Output of a DFT surrogate

With ML-hybrid DFT (HSE06), we obtain for C21H16FN (space group P-1) an estimated energy gap of 3.36 eV.
Calculations on Hf₃NH₂(0001) surface (space group R3̄m) with ML-DFT (PBEsol) yield a γ_surf of 1.72 J/m^2.
Calculations on Os₂TaAl(0001) surface (space group P3̄m1) with ML-DFT (r2SCAN) yield a γ_surf of 3.08 J/m^2.
With ML-DFT (r2SCAN), we obtain for a neutral O vacancy in KSr7Ir12O36(O2) (space group R3) (O-rich) a formation enthalpy of 0.20 eV.
With ML-r²SCAN+rVV10, we obtain for Ni₂Nb₉Ge₆ (space group P6̄2m) a modulus of rigidity of 95 GPa.
With ML-DFT (r2SCAN), we obtain for Zr₆AuSn₂ (space group P6̄2m) a formation energy of -0.51 eV atom⁻¹.
Calculations on In₂WO₃ (space group P1) with ML-DFT (r2SCAN) yield a formation energy of -1.55 eV atom⁻¹.
With ML-DFT (r2SCAN), we obtain for Y₂TiP₃ (space group I4/mmm) a Drude plasma energy ħΩ_p of 3.50 eV.
Calculations on Y₃Co₃InSn₂ (space group Amm2) with ML-DFT (r2SCAN) yield an incompressibility of 83 GPa.
Calculations on the Cr vacancy in CrP₄O₁₂ (space group C2/c) (Δμ at the growth limit of lowest defect ΔH_f) with ML-r²SCAN with HSE06 band edges (remark: further charges may be stable) yield a defect formation energy with E_F halfway between the VBM and CBM of 5.45 eV.
With ML-hybrid DFT (HSE06), we obtain for Ca₂BPb₃O₅N₃ (space group R3) a formation energy of -1.21 eV atom⁻¹.
With ML-r²SCAN+rVV10 with HSE06 band edges, we obtain for a film of CuAu(101) on diamond-type C(110) an n-type SBH of 4.04 eV.